Estimated by a model fitted to DFT

* alpha-alumina, Cd on the Al site next to a Cu interstitial: surrogate HSE06 (remark: shallow levels aren't counted) transition level above valence band (0/-2) 7.46 eV